Machine-learning estimates, not calculations

quartz (silicon dioxide) [No. 154], complex formed by Fe at an interstitial site and substitutional Li on the Si site
functional: ML-HSE06
E_bind (isolated defects minus complex) for (Li_Si–Fe_i)[3−] from Li_Si[3−] + Fe_i[0]: 1.05 eV

SiC [F-43m], Ru migration by the vacancy mechanism, 3C, on C's site, paired with a vacancy of C, charge +1
functional: ML-predicted HSE06
migration barrier: 5.91 eV

gallium(III) arsenide (GaAs), complex formed by Mn at an interstitial site and substitutional Si on the As site
functional: ML-estimated HSE06
remark: shallow levels aren't counted
(+/0) level relative to the valence band maximum: 0.69 eV

baddeleyite (zirconium dioxide), complex formed by an O self-interstitial and substitutional C on the O site
functional: ML-predicted HSE06
remark: shallow levels aren't counted
(2+/0) level relative to the valence band maximum: 3.42 eV

β-gallium(III) oxide, complex formed by a Ga vacancy defect and substitutional P on the O site
functional: ML-predicted HSE06
E_bind (isolated defects minus complex) for (P_O–Vac_Ga)[2+] from P_O[3+] + Vac_Ga[−]: 6.4 eV

BeO [P63mc], Sb migration by the interstitial mechanism, wurtzite, charge -1
functional: ML-HSE06
migration barrier: 1.58 eV

anatase TiO2 [I41/amd], P on O's site next to a vacancy of O
functional: ML-HSE06
remark: shallow levels aren't counted
(8+/7+) level relative to the valence band maximum: 1 eV

rutile stannic oxide, complex formed by F at an interstitial site and substitutional Lu on the Sn site
functional: ML-predicted HSE06
E_bind (isolated defects minus complex) for neutral pair from neutral constituents: 1.06 eV